Surrogate-model predictions

| compound | space group | system | theory | result |
|---|---|---|---|---|
| diamond cubic Si | - | complex formed by a hydrogen interstitial defect and a chlorine interstitial defect | ML-estimated HSE06 | binding energy of the complex for neutral pair from neutral constituents (positive means attraction) 2.15 eV |
| zinc blende BN | - | complex formed by a nitrogen monovacancy and a strontium-for-boron substitution | estimated HSE06 | binding energy of the complex for Sr_B′ + V_N^{•} → (Sr_B–V_N)^{×} (positive means attraction) 4.17 eV |
| α-quartz GeO2 | - | complex formed by a hydrogen interstitial defect and a lithium-for-germanium substitution | estimated HSE06 | binding energy of the complex for neutral pair from neutral constituents (positive means attraction) 5.82 eV |
| monoclinic ZrO2 | - | complex formed by an oxygen interstitial and a molybdenum-for-zirconium substitution | surrogate HSE06 | binding energy of the complex for neutral pair from neutral constituents (positive means attraction) 2.17 eV |
| monoclinic HfO2 | P21/c | Al on Hf's site next to interstitial N | estimated HSE06 | binding energy of the complex for Al_Hf^{•} + N_i^{•••} → (Al_Hf–N_i)^{••••} (positive means attraction) 2.31 eV |
| C-type Sc2O3 | - | complex formed by a selenium-for-oxygen substitution and an arsenic-for-oxygen substitution | surrogate HSE06 | binding energy of the complex for As_O^{••} + Se_O^{×} → (As_O–Se_O)^{••} (positive means attraction) 1.33 eV |
| 3C-SiC | F-43m | complex formed by an yttrium-for-silicon substitution and an antimony-for-carbon substitution | estimated HSE06 | binding energy of the complex for n-type limit, E_F = E_c (positive means attraction) 0.63 eV |
| hexagonal GaN | - | complex formed by a rhenium-for-gallium substitution and a phosphorus-for-nitrogen substitution | ML-estimated HSE06 | binding energy of the complex for neutral pair from neutral constituents (positive means attraction) 0.51 eV |
| wurtzite AlN | P63mc | Ca on Al's site next to Mn on Al's site | surrogate HSE06 | binding energy of the complex for neutral pair from neutral constituents (positive means attraction) 1.13 eV |
| 2H-MoS2 | P63/mmc | Cl on S's site next to interstitial Na | estimated HSE06 | binding energy of the complex for neutral pair from neutral constituents (positive means attraction) 0.08 eV |
| InGaZnO4 | P2/m | Fe on Ga's site next to P on Zn's site, an ordered alloy | surrogate HSE06 | binding energy of the complex for Fe_Ga^{×} + P_Zn^{•••} → (Fe_Ga–P_Zn)^{•••} (positive means attraction) 0.02 eV |
| alpha-quartz SiO2 | P3_221 | complex formed by a vanadium interstitial defect and a germanium-for-silicon substitution | surrogate HSE06 | binding energy of the complex for p-type limit, E_F = E_v (positive means attraction) 0.09 eV |
| bixbyite In2O3 | Ia-3 | P on O's site next to Si on In's site | estimated HSE06 | binding energy of the complex for P_O′ + Si_In^{•} → (P_O–Si_In)^{×} (positive means attraction) 1.24 eV |
| rutile TiO2 | P4_2/mnm | complex formed by a vanadium interstitial defect and a sodium interstitial defect | ML-estimated HSE06 | binding energy of the complex for Na_i^{•} + vanadium_i^{••} → (Na_i–vanadium_i)^{•••} (positive means attraction) 0.03 eV |
| monoclinic Ga2O3 | - | complex formed by a silicon-for-oxygen substitution and a boron-for-gallium substitution | surrogate HSE06 | binding energy of the complex for B_Ga^{×} + Si_O′ → (B_Ga–Si_O)′ (positive means attraction) 1.03 eV |